Surrogate-model predictions

At the ML-HSE06 level, the C_O-Sc_In complex in bixbyite In2O3 shows a binding energy for E_F pinned at the host's own trapped hole's level of 0.23 eV. At the ML-predicted HSE06 level, a nearest-neighbor pair of a Si atom at an interstitial site and interstitial Fe in c-Si shows a binding energy of the -1 complex of 1.55 eV. According to estimated HSE06, a Cd_Zr substitution next to substitutional Y on the Zr sublattice in HfZrO4 (Pc) (an ordered alloy) has a binding energy (positive if they attract) (Fermi level at the host's own trapped hole's level) of 0.54 eV. At the ML-estimated HSE06 level, interstitial F as a nearest neighbour of one Al atom in place of a host Ga atom in zinc-blende GaSb (F-43m) shows a reaction energy gain for Al_Ga(0) + F_i(+1) → Al_Ga–F_i(+1) of 0.18 eV.